Estimates, from a fitted model

For each compound: ML-estimated photoemission threshold [eV]; ML-estimated Debye temperature Θ_D [kelvin]; ML-estimated band-gap energy [eV]; ML-estimated thermal conductivity [W/(m K)]; ML-estimated bulk modulus B [GPa]
Ca3Ga2Sb2O11 | 7.2 551 4.46 3.70 158
Ca2.81Er1.19Bi3 | 4.1 190 0.22 1.38 43.4
H6GeCCl3N | 7.3 213 4.28 1.01 10.4
Nb2S7 | 5.1 261 1.09 4.09 32.4
CH6NSiCl3 | 7.7 222 5.86 1.30 8.8
Bi2H4WF16 | 10.2 208 4.87 0.72 21.1
SbI2.97Cl0.03 | 6.1 108 2.18 0.468 10.0
MnI | 5.6 151 3.10 1.72 21.9
Y2ZnSe4 | 6.0 239 1.81 2.14 62
hexagonal Zn1.8Sn0.2N2 (P63mc, no. 186) | 5.6 482 1.76 9.3 150
CsNa0.8K1.2Sb | 2.1 149 0.91 0.51 16.0
Sn2SeO | 4.9 215 0.87 1.68 33.6
Ba2MgSb2 | 3.4 186 0.97 0.95 31.1
MgSiSe3 | 6.5 238 2.89 2.46 38.8
K3InS3 | 4.9 209 3.10 1.24 21.7
AlC3SeSNO5 | 7.8 262 4.31 2.54 19.3
EuCl | 3.9 184 1.59 1.91 29.1
EuAgSe4 | 5.2 186 1.11 0.87 45.0
ZnHgC4Te4P4 | 5.5 153 1.49 2.08 17.0
BaCoFSe | 4.0 248 1.32 1.95 57
GaAs0.9Sb0.1 | 5.2 333 1.13 13.8 72
La2ZnSO7 | 7.2 381 5.55 1.89 106
Rb2SF6 | 7.7 189 4.67 0.88 16.2
Ba2Se3 | 4.7 178 1.81 0.84 34.5
Ni3SnTeS3 | 5.5 272 0.53 6.4 71
ZrS1.82Se0.18 | 6.8 272 1.56 4.62 40.2
Ba2ZnInSb3 | 3.9 192 0.39 0.90 35.9
Y3Nb2I9Cl10 | 6.8 135 1.92 0.71 12.8
Ba2Mg3Cl10 | 8.5 231 7.44 1.02 28.6
SnP2H5I3O | 5.7 146 2.24 0.95 9.9
KV10O16 (P2) | 4.6 586 0.33 4.69 182